Estimates for ideal, clean interfaces

Compound & Theory & Remark & Work of separation (WoS) [J m⁻²] \\
\hline
C2/m TaSb2(001) on P63/mmc Mg(0001) & ML-r²SCAN+rVV10 & - & 1.78 \\
Ta$_{2}$C(0001) [P-3m1]/La$_{2}$Pd$_{2}$O$_{5}$(110) [P4$_{2}$/m] & ML-r²SCAN+rVV10 & this method failed a lab check: work of separation & 3.31 \\
R-3c Ti2O3(11-20) on Cmmm Ta5B6(010) & ML-r²SCAN+rVV10 & - & 2.73 \\
Au(110) [Fm-3m]/AlTi$_{4}$N$_{3}$(0001) [P6$_{3}$/mmc] & ML-r²SCAN+rVV10 & - & 4.21 \\